Properties predicted by machine learning for materials that may not exist.

ML-r²SCAN+rVV10 run on amorphous Si76La24 oxynitride with 13% N (remark: a learned potential made the glass) finished: ΔEf = -2.90 eV/atom
ML-r²SCAN+rVV10 with HSE06 band edges run on P6_3mc BeO (10-10)/Cmce Bi2TeO6 (110) junction finished: hole barrier from BeO into Bi2TeO6 = -0.54 eV